{"compound": "Sr2RaO3", "space_group": "C2/c", "system": "interstitial Ra, in the growth that favours it most", "method": "ML-r2SCAN with HSE06 band edges", "remark": "further charges may be stable", "formation energy with Fermi level in mid gap [eV]": 3.6}
{"compound": "rhombohedral B4C (tetraboron carbide)", "space_group": "R-3m", "system": "Al_C defect, in the growth limit that most favours this defect", "method": "ML-r2SCAN with HSE06 band edges", "remark": "further charges may be stable", "formation energy with Fermi level in mid gap [eV]": 0.5}